# Properties predicted by machine learning (not first-principles results)

Q: What does ML-r2SCAN+rVV10 give for TlGeCl3 [P212121]?
A: The vib. free energy (600 K) is -237 meV per atom.

Q: What does ML-HSE06 give for FrCuMgSe<sub>2</sub> [Cmme]?
A: The estimated SOC-corrected band gap is 3.0 eV.

Task: estimate the ML-r2SCAN+rVV10 result for Sn<sub>4</sub>AsTe<sub>2</sub>S [P2/m].
Answer: elastic stiffness constant C<sub>11</sub> 88 GPa

Q: What does ML-r²SCAN give for Fe<sub>3</sub>ReO<sub>8</sub> [P2/c]?
A: The m*<sub>pol</sub> (electron) is 1.9 mₑ.

Q: What does ML-r²SCAN give for LuAgMg<sub>2</sub>S<sub>4</sub> [Cmmm] (temp. 300 K)?
A: The phonon thermal conductivity parallel to c is 1.6 W/m-K.

Task: estimate the ML-r2SCAN+rVV10 result for CsVGe<sub>2</sub>S<sub>7</sub> [C2] (temp. 300 K).
Answer: median heat-carrier speed 1.6 km/s

Q: What does ML-r²SCAN give for Ba<sub>3</sub>ZnGeWO<sub>9</sub> [P6<sub>3</sub>mc]?
A: The double refraction is 0.03.

Q: What does ML-r²SCAN give for ordered YSe<sub>0.2</sub>S<sub>0.8</sub> [C2/m]?
A: The ε<sub>2</sub>^inter(1 eV) is 8.

Q: What does ML-r²SCAN give for CuRh(SO<sub>4</sub>)<sub>2</sub> [C2/m]?
A: The transverse sound velocity is 2.7 km/s.

Q: What does ML-r²SCAN give for Y<sub>6</sub>Fe<sub>2</sub>Co<sub>9</sub>Ir<sub>3</sub>W<sub>12</sub> [P2<sub>1</sub>]?
A: The −Re(ε)/Im(ε) at a wavelength of 633 nm is 0.0.

Q: What does ML-r²SCAN give for MgHfPtZn [Cmm2]?
A: The −Re(ε)/Im(ε) at a wavelength of 633 nm is 0.3.

Task: estimate the ML-r2SCAN+rVV10 result for CrS<sub>2</sub>F<sub>2</sub> [Cc].
Answer: m<sub>e</sub>* along c 2.0 mₑ

Q: What does ML-r²SCAN give for YAl<sub>2</sub>Cu<sub>10</sub>Sn<sub>4</sub>Pd<sub>3</sub> [Amm2]?
A: The −Re(ε)/Im(ε) at a wavelength of 633 nm is 0.4.

Task: estimate the ML-r2SCAN+rVV10 result for Ba2RuAuN [P4/mmm].
Answer: reflectance at 650 nm 52 %

Task: estimate the ML-r²SCAN result for BaPd<sub>3</sub>Ag<sub>9</sub> [C2/m].
Answer: net magnetization 0.00 μB/atom

Task: estimate the ML-r²SCAN result for UPdAl [P-62m].
Answer: lowest plasmon frequency 14 eV